Machine-learning estimates, not calculations

When one Sn atom in place of a host Hf atom next to one C atom in place of a host Hf atom in polar orthorhombic HfO2 is calculated with surrogate HSE06, the binding energy (Fermi level at mid-gap) is 0.54 eV.

We ran ML-estimated HSE06 on substitutional F on the N sublattice next to Y at a Ga site in wurtzite GaN and found that its binding energy for all-neutral constituents is 0.8 eV.

When the V_O defect as a nearest neighbour of one Y atom in place of a host Al atom in theta-Al2O3 (C2/m) is calculated with ML-HSE06, the binding energy of the pair in charge state -1 is 1.02 eV.